Surrogate-model predictions

{"formula": "HfO2", "sg": "Pca21", "case": "Na on Hf's site next to interstitial O", "xc": "surrogate hybrid DFT (HSE06)", "remark": "shallow levels aren't counted", "trap level E_t − E_v (5-/3-) [eV]": 2.85}